Estimates for ideal, clean interfaces

According to estimated r2SCAN+rVV10, K(110) on Ti5Si3(10−10) (Mn5Si3 structure) (remark: this method has passed no lab check, and failed one on pairs that react) has a separation work of 1.1 J m-2. According to estimated r2SCAN+rVV10, Mo<sub>5</sub>Ge<sub>3</sub>(101) (I4/mcm) on a ScPd<sub>3</sub>(111) (Pm-3m) substrate has an ideal work of separation (W<sub>sep</sub>) of 3.4 J m-2. According to estimated r2SCAN+rVV10, Cs<sub>2</sub>SnCl<sub>6</sub>(110) (Fm-3m) on a PbS(111) (Fm-3m) substrate has an ideal work of separation (W<sub>sep</sub>) of 0.2 J m-2. At the estimated r2SCAN+rVV10 level, P21/m ZrTe3(10-1) on Pnma GeSe(001) (remark: this method failed a lab check: work of separation) shows an ideal work of separation (W<sub>sep</sub>) of 0.5 J m-2. At the estimated r2SCAN+rVV10 level, LaPd<sub>3</sub>(111) (Pm-3m) on a LiI(110) (Fm-3m) substrate (remark: this method failed a lab check: work of separation) shows an ideal work of separation (W<sub>sep</sub>) of 0.8 J m-2. At the estimated r2SCAN+rVV10 level, YPd<sub>3</sub>(100) (Pm-3m) on a Ru<sub>5</sub>Si<sub>3</sub>(100) (Pbam) substrate shows an ideal work of separation (W<sub>sep</sub>) of 3.5 J m-2. According to estimated r2SCAN+rVV10, MgO<sub>2</sub>H<sub>2</sub>(0001) (P-3m1) on a GaSe(0001) (P-6m2) substrate has an ideal work of separation (W<sub>sep</sub>) of 0.2 J m-2. At the estimated r2SCAN+rVV10 level, Hf(0001) on Ti-ended Ti3SiC2(0001) (312 MAX structure) (remark: this method has passed no lab check, and failed one on pairs that react) shows a separation work of 4.1 J m-2. At the estimated r2SCAN+rVV10 level, ZrN(100) (Fm-3m) on a VB(010) (Cmcm) substrate shows an ideal work of separation (W<sub>sep</sub>) of 2.9 J m-2. According to estimated r2SCAN+rVV10, Fm-3m ZrN(100) on P-3m1 CaCd2As2(0001) (remark: this method failed a lab check: work of separation) has an ideal work of separation (W<sub>sep</sub>) of 1 J m-2. According to estimated r2SCAN+rVV10, Ca(111) on Si-ended W5Si3(110) (W5Si3 structure) (remark: this method has passed no lab check, and failed one on pairs that react) has a separation work of 2.2 J m-2. According to estimated r2SCAN+rVV10, Th<sub>3</sub>N<sub>4</sub>(0001) (R-3m) on a GaGeTe(0001) (R-3m) substrate has an ideal work of separation (W<sub>sep</sub>) of 0.6 J m-2.